Formula & Method & Remark & Conduction band offset of the insulator with respect to the semiconductor [eV] \\
\hline
a-B₂Ti₂O₇/GaP & ML-r2SCAN with hybrid band edges & a learned potential made the glass; this method failed a lab check & 0.66 \\